Machine-learning estimates, not calculations

Calculations on the MoB(001)/PaAs₂(001) interface with ML-r2SCAN+rVV10 yield a work of separation of 2.32 J/m².

With ML-r2SCAN+rVV10, we obtain for the YIr₂(110)/LaGaO₃(001) interface (remark: this method failed a lab check: work of separation) a work of separation of 2.53 J/m².

Calculations on the Nb₂O₅(110)–Ni(111) interface with ML-r2SCAN+rVV10 (remark: this method failed a lab check: a work of adhesion's change between two substrates) yield a work of separation of 1.3 J/m².

Calculations on the Ca(110)/Ca₄Sb₂O(001) interface with ML-r2SCAN+rVV10 (remark: this method failed a lab check: work of separation) yield a work of separation of 0.64 J/m².

With ML-r2SCAN+rVV10, we obtain for the InTe(111)/SrZnO₂(001) interface (remark: this method failed a lab check: work of separation) a work of separation of 0.79 J/m².

With ML-r2SCAN+rVV10, we obtain for P21/m Nb2Se3(10-1) on P-3m1 Zr5Te6(11-20) a work of separation of 0.94 J/m².

With ML-r2SCAN+rVV10, we obtain for the Ag₂SiS₃(001)/CaS(100) interface a work of separation of 0.57 J/m².

Calculations on Zr(0001) on OsO2(110) (rutile structure) with ML-r2SCAN+rVV10 (remark: this method has passed no lab check, and failed one on pairs that react) yield a work of separation of 5.51 J/m².

Calculations on the NdMg₂(100)/Cu(111) interface with ML-r2SCAN+rVV10 yield a work of separation of 2.3 J/m².

With ML-r2SCAN+rVV10, we obtain for Pm-3m LiTl(111) on P63/mmc Ti(10-10) a work of separation of 2.28 J/m².

Calculations on I4/mcm Hf2Si(001) on P4/nmm PrOCl(001) with ML-r2SCAN+rVV10 (remark: this method failed a lab check: work of separation) yield a work of separation of 0.88 J/m².

Calculations on Fm-3m VN(100) on Pnma SrCaSi(001) with ML-r2SCAN+rVV10 (remark: this method failed a lab check: work of separation) yield a work of separation of 1.06 J/m².

With ML-r2SCAN+rVV10, we obtain for the BaS₃(101)/CuRhO₂(10-14) interface a work of separation of 1.04 J/m².

Calculations on the TeO₂(101)–Be(0001) interface with ML-r2SCAN+rVV10 (remark: this method failed a lab check: a work of adhesion's change between two substrates) yield a work of separation of 0.96 J/m².

With ML-r2SCAN+rVV10, we obtain for the BaCu₂Se₂(001)/ZnPdF₆(0001) interface a work of separation of 2.49 J/m².

With ML-r2SCAN+rVV10, we obtain for R-3 Pd20Te7(01-12) on Pm-3m ScRh3(100) a work of separation of 3.3 J/m².